Machine-learning estimates, not calculations

1. 4H-SiC, single Sn atom replacing Si next to substitutional Se on the C site: surrogate HSE06 binding energy at E_F = the conduction band's bottom -0.02 eV
2. monoclinic HfO2 (space group P21/c), Cu on Hf's site next to interstitial H: surrogate HSE06 (remark: shallow levels aren't counted) -2/-4 level relative to the VBM 4.99 eV
3. β-Ga2O3, Fe_Ga substitutional defect directly beside Al at a site normally held by Ga: ML-estimated HSE06 complex binding energy, Al_Ga(0) + Fe_Ga(0) → Al_Ga–Fe_Ga(0) 0 eV
4. theta-Al2O3, nearest-neighbor pair of Ni substituting for Al and a C_O substitution: surrogate HSE06 (remark: shallow levels aren't counted) thermodynamic charge transition level (+4/+3) from the valence band 0.31 eV
5. zinc-blende BN, substitutional Ti on the B site next to one Cu atom in place of a host B atom: ML-estimated HSE06 reaction energy gain for Cu_B(-2) + Ti_B(+1) → Cu_B–Ti_B(-1) 1.9 eV
6. C (space group Fd-3m), Cu migration by the interstitial mechanism, diamond-cubic, charge -1: ML-HSE06 rate-limiting migration barrier 0.93 eV
7. monoclinic ZrO2, silver at a zirconium site next to a Cu_i interstitial: ML-estimated HSE06 reaction energy gain for Ag_Zr(-3) + Cu_i(+1) → Ag_Zr–Cu_i(-2) 1.27 eV
8. diamond cubic Si (space group Fd-3m), N_i-Na_i pair: ML-predicted HSE06 binding energy (positive if they attract) (N_i(0) + Na_i(+1) → N_i–Na_i(+1)) 0.6 eV